{"formula": "LaO6RuSrZn", "sg": "P21", "case": "interstitial oxygen", "xc": "ML-HSE06", "remark": "further charges may be stable", "transition level ε(0/−1) measured from the VBM [eV]": 1.98}
{"formula": "AlCuGaNaTe4", "sg": "I-4", "case": "tellurium vacancy", "xc": "ML-HSE06", "remark": "further charges may be stable", "transition level ε(0/−1) measured from the VBM [eV]": 1.26}